Task: estimate the ML-r2SCAN+U, with HSE06's ε∞ result for magnesium aluminum oxide (Mg$_7$Al$_8$O$_{26}$) (space group P1, #1).
Answer: static dielectric constant ε$_0$ 7.5